Q: What does ML-DFT-HSE06 give for an oxygen vacancy defect (Vac(O)) in MgHf2O5 (space group Cmcm, no. 63) (remark: further charges may be stable)?
A: The transition level above valence band (0/-1) is 5.95 eV.

Q: What does ML-r2SCAN+rVV10 with HSE06 band edges give for Sn vacancy in Zn2SnSSe2 (space group Cmc21) (remark: further charges may be stable)?
A: The transition level above valence band (0/-1) is 0.28 eV.

Q: What does ML-DFT-HSE06 give for gold at the oxygen position (Au(O)) in PZT 25/75 (Pb4ZrTi3O12) (space group I4mm, no. 107) (remark: further charges may be stable)?
A: The transition level above valence band (0/-1) is 1.99 eV.

Task: estimate the ML-DD-RSH-CAM result for P on O's site in SrO (space group Fm-3m) (remark: further charges may be stable).
Answer: transition level above valence band (0/-1) 4.05 eV